Output of a DFT surrogate for materials that may not exist.

1. tetragonal Na3LiAl4Te8(100) (P-4, tetragonal): ML-DFT (r2SCAN) E_vac − E_VBM 5.47 eV
2. BaHf4N6 (P2/m), (001) surface: ML-DFT (r2SCAN) E_vac − E_VBM 1.21 eV
3. rhombohedral Cs4SrP2(10-11) (R-3m, rhombohedral): ML-DFT (r2SCAN) E_vac − E_VBM 1.65 eV
4. hatchite (TlAgPbAs2S5), (010) surface: ML-r²SCAN+rVV10 E_vac − E_VBM 5.27 eV
5. MnZrO4 (P2/c), (111) surface: ML-DFT (r2SCAN) E_vac − E_VBM 6.82 eV
6. tetragonal In2AsP(110) (I-42d, tetragonal): ML-DFT (r2SCAN) E_vac − E_VBM 5.25 eV
7. SnS (P213), (100) surface: ML-DFT (r2SCAN) E_vac − E_VBM 5.12 eV
8. rhombohedral Ba2BeN2(10-11) (R-3m, rhombohedral): ML-DFT (r2SCAN) E_vac − E_VBM 1.80 eV
9. wolframite-type NaScW2O8(111): ML-DFT (r2SCAN) E_vac − E_VBM 7.66 eV
10. BaPbMn2O6 (P-31m), (11-20) surface: ML-DFT (r2SCAN) E_vac − E_VBM 5.17 eV
11. rhombohedral Ba4AlTcPO10(10-14) (R-3c, rhombohedral): ML-DFT (r2SCAN) E_vac − E_VBM 2.81 eV
12. orthorhombic Zn3Se2S(131) (Cmcm, orthorhombic): ML-r²SCAN+rVV10 E_vac − E_VBM 6.10 eV
13. BaHgGeSe4 (Ama2), (110) surface: ML-DFT (r2SCAN) E_vac − E_VBM 5.91 eV
14. monoclinic ZnInAl2GeN5(101) (P2_1, monoclinic): ML-DFT (r2SCAN) E_vac − E_VBM 5.43 eV
15. rhombohedral Cu3NbSeS3(01-15) (R3m, rhombohedral): ML-r²SCAN+rVV10 E_vac − E_VBM 5.05 eV
16. Be6SiGe2C6 (P-1), (1-10) surface: ML-r²SCAN+rVV10 E_vac − E_VBM 4.31 eV
17. Cd2In8Sb4P4SeS (P-1), (02-1) surface: ML-DFT (r2SCAN) E_vac − E_VBM 5.09 eV
18. K2BiH (Cmcm), (111) surface: ML-DFT (r2SCAN) E_vac − E_VBM 2.89 eV
19. monoclinic K2VSe3(11-1) (C2/m, monoclinic): ML-DFT (r2SCAN) E_vac − E_VBM 4.05 eV
20. orthorhombic lithium niobate (LiNbO3) (Pbam, orthorhombic), (101) surface: ML-DFT (r2SCAN) E_vac − E_VBM 7.19 eV
21. K2Al2P2O7 (P-3m1), (10-11) surface: ML-DFT (r2SCAN) E_vac − E_VBM 4.52 eV
22. triclinic C20H18O2(110) (P-1, triclinic): ML-r²SCAN+rVV10 E_vac − E_VBM 5.34 eV
23. tetragonal Cu2YGaCr8S16(110) (P-4m2, tetragonal): ML-DFT (r2SCAN) E_vac − E_VBM 5.41 eV
24. monoclinic SbInS2(11-1) (P2_1/m, monoclinic): ML-r²SCAN+rVV10 E_vac − E_VBM 5.22 eV
25. orthorhombic disilicon dinitride oxide (Si2ON2) (Pnma, orthorhombic), (301) surface: ML-DFT (r2SCAN) E_vac − E_VBM 6.70 eV
26. rhombohedral Sr2ZnSeO6(0001) (R-3m, rhombohedral): ML-DFT (r2SCAN) E_vac − E_VBM 4.83 eV
27. rhombohedral Ca2Sn(AsO4)2(10-17) (R-3m, rhombohedral): ML-DFT (r2SCAN) E_vac − E_VBM 5.92 eV
28. orthorhombic SrCdSiTe4(110) (Ama2, orthorhombic): ML-r²SCAN+rVV10 E_vac − E_VBM 5.63 eV
29. orthorhombic MgAsP(100) (Pna2_1, orthorhombic): ML-DFT (r2SCAN) E_vac − E_VBM 4.61 eV
30. Ca4BiH3Cl2 (P-3m1), (0001) surface: ML-r²SCAN+rVV10 E_vac − E_VBM 4.20 eV
31. cubic Ba2LaAuO6(331) (Fm-3m, cubic): ML-DFT (r2SCAN) E_vac − E_VBM 4.27 eV
32. cubic Ga27P26N(110) (F-43m, cubic): ML-DFT (r2SCAN) E_vac − E_VBM 5.53 eV